Note: every value here is a machine-learned estimate of the named method's result; none was calculated or measured. Some random noise has been added.

Estimated interface segregation energy for an interstitial silver atom at the plane of contact between ReSi and SiGe(100) (remark: an idealized interface) (surrogate r2SCAN): -2.2 eV.
The entry for an interstitial ruthenium atom located at the Si(110)/Mg boundary (remark: an idealized interface) records the surrogate r2SCAN interfacial dopant segregation energy as about -1.70 eV.
For a single tungsten interstitial at the interface that Si(100) forms with VGe₂ (remark: an idealized interface), surrogate r2SCAN gives the interface segregation energy (referenced to the dopant inside the semiconductor, negative if the best interface site attracts it) as -2.9 eV.
This section concerns substitutional phosphorus at the interface of Si(110) with an overlayer of Cd (hcp) (remark: an idealized interface), whose segregation energy (dopant energy at the best interface site minus that inside the semiconductor) in surrogate r2SCAN is -0.6 eV.
Note that the surrogate r2SCAN segregation energy per atom (most stable interface position minus a position inside the semiconductor) for a substitutional tin atom in the interfacial region of Mo₃Ga/Si(111) (remark: an idealized interface) is -0.29 eV.
For the TaSn₂/Si(100) heterointerface hosting one tantalum atom in an interstitial position (remark: an idealized interface), we find the surrogate r2SCAN segregation energy (energy change on moving the dopant from inside the semiconductor to its most stable interface site) to be -2.2 eV.
For interstitial molybdenum at the buried interface of Cr₃Si (A15)-covered Si(110) (remark: an idealized interface), the bulk-to-interface segregation energy at the surrogate r2SCAN level of theory is -2.5 eV.
The surrogate r2SCAN functional places the solute segregation energy (energy with the dopant at its preferred interface site less that with it in the semiconductor) for a substitutional antimony atom at the Si(110) face beneath a layer of Mg (remark: an idealized interface) at about -1.1 eV.
In this work, the interface segregation energy (lowest-energy interface site minus semiconductor bulk site) for interstitial hydrogen in the interfacial region of RuZn₃/Si(100) (remark: an idealized interface) at the surrogate r2SCAN level is about -1.0 eV.
Question: For selenium occupying one Si site at the interface of Au₂Ga on Si(100) (remark: an idealized interface), what is the segregation energy (negative when the best interface site is more stable than a site inside the semiconductor) in surrogate r2SCAN? Answer: -2.3 eV.
We consider a single tellurium atom replacing Si at the a-Zr₀.₇La₀.₃O₁.₈₅/Si(100) interface (remark: an idealized interface; a learned potential made the glass), for which the surrogate r2SCAN interfacial segregation energy (energy at the preferred interface site, taking the semiconductor interior as zero) is -0.13 eV.
According to surrogate r2SCAN, the best-site segregation energy for the Yb/Si(100) heterointerface hosting the Cu_i defect (remark: an idealized interface) equals -1.1 eV.
For a system consisting of the vanadium interstitial at the junction of PdH and Si(111) (remark: an idealized interface), the surrogate r2SCAN dopant segregation energy (positive if the dopant prefers the semiconductor interior to every interface site) is -2.4 eV.
